Machine-learning estimates, not calculations

Compound	Method	Remark	Result
Pnma Ni2Ge(101) on P63mc CdSe(0001)A	surrogate r²SCAN+rVV10	this method failed a lab check: work of separation	separation work 1.11 J m-2
Pm-3m TbHg(100) on Fm-3m HoTe(100)	surrogate r²SCAN+rVV10	-	separation work 1.48 J m-2
AuSn4(001)/bcc W(100)	surrogate r²SCAN+rVV10	-	separation work 3.25 J m-2
Pd(111)/PdAs2(111)	surrogate r²SCAN+rVV10	-	separation work 3.38 J m-2
Pm-3m TmAu(111) on Pm-3m TaIr3(111)	surrogate r²SCAN+rVV10	-	separation work 3.59 J m-2
IrO2(110)/ZrS2(0001)	surrogate r²SCAN+rVV10	this method failed a lab check: work of separation	separation work 0.43 J m-2
SnF3(110)/CoO(100)	surrogate r²SCAN+rVV10	-	separation work 1.05 J m-2
Dy(0001)/Ti2GaC(0001)	surrogate r²SCAN+rVV10	-	separation work 3.21 J m-2
Nb(110) on Ti-ended Ti5Si3(10−11) (Mn5Si3 structure)	surrogate r²SCAN+rVV10	this method has passed no lab check, and failed one on pairs that react	ideal work of separation (W_sep) 4 J m-2
Mo2C(010)/Fe(110)	surrogate r²SCAN+rVV10	-	separation work 4.55 J m-2
Zr(0001)/Ta-terminated tungsten carbide-structured TaN(0001) stack	surrogate r²SCAN+rVV10	this method has passed no lab check, and failed one on pairs that react	ideal work of separation (W_sep) 4.63 J m-2
Im-3m Na(110) on Cc Cu2GeS3(010)	surrogate r²SCAN+rVV10	this method failed a lab check: work of separation	separation work 1.44 J m-2
ZrTe(10-11)/ScAl3(111)	surrogate r²SCAN+rVV10	-	separation work 2.24 J m-2
Fm-3m Ca(111) on P4/nmm NdOCl(001)	surrogate r²SCAN+rVV10	this method failed a lab check: work of separation	separation work 0.56 J m-2
cubic C(100)/tetragonal HfO2(100)	surrogate r²SCAN+rVV10	-	separation work 1.35 J m-2
BAsO4(100)/PrBr3(11-20)	surrogate r²SCAN+rVV10	-	separation work 0.26 J m-2
RbSmO2(0001)/NdCuS2(001)	surrogate r²SCAN+rVV10	-	separation work 0.56 J m-2
Hf(0001) on Sr-ended SrVO3(001) (cubic perovskite structure)	surrogate r²SCAN+rVV10	this method has passed no lab check, and failed one on pairs that react	ideal work of separation (W_sep) 1.83 J m-2
YbIn(110)/In(101)	surrogate r²SCAN+rVV10	-	separation work 1.62 J m-2
Fm-3m MgO(100) on Immm Li2PdO2(001)	surrogate r²SCAN+rVV10	-	separation work 1.13 J m-2
P63/mmc Os(0001) on I4/mmm In(110)	surrogate r²SCAN+rVV10	-	separation work 2.97 J m-2
I4/m Nb5Te4(100) on I4/mmm Ca4Bi2O(001)	surrogate r²SCAN+rVV10	this method failed a lab check: work of separation	separation work 0.24 J m-2
FePt(001)/Ni2Si(101)	surrogate r²SCAN+rVV10	-	separation work 4.4 J m-2
RuAl(110)/V2C(110)	surrogate r²SCAN+rVV10	-	separation work 4.83 J m-2
Al(110)/Cu2ZnGeSe4(101)	surrogate r²SCAN+rVV10	this method failed a lab check: work of separation	separation work 1.31 J m-2
Li2Se(110)/monoclinic Ga2O3(100)	surrogate r²SCAN+rVV10	-	separation work 0.67 J m-2
GaAs(111)A/InP(111)A	surrogate r²SCAN+rVV10	-	separation work 1.67 J m-2
Fm-3m Al(100) on I-42d AgGaS2(103)	surrogate r²SCAN+rVV10	this method failed a lab check: work of separation	separation work 1.3 J m-2
Th2N2Te(101)/RbDyS2(0001)	surrogate r²SCAN+rVV10	-	separation work 0.75 J m-2
Fm-3m BaO(100) on Cmc21 BaMgF4(010)	surrogate r²SCAN+rVV10	-	separation work 0.42 J m-2
In(001)/Ag2SiS3(001)	surrogate r²SCAN+rVV10	this method failed a lab check: work of separation	separation work 0.58 J m-2
CaSe(100)/Sc2Te3(001)	surrogate r²SCAN+rVV10	-	separation work 0.38 J m-2